Estimated by a model fitted to DFT

At the estimated HSE06 level, a niobium-for-zirconium substitution paired with a lutetium-for-zirconium substitution in m-ZrO$_{2}$ (remark: shallow levels aren't counted) shows a trap level E$_{t}$ − E$_{v}$ (0/+) of 0.35 eV.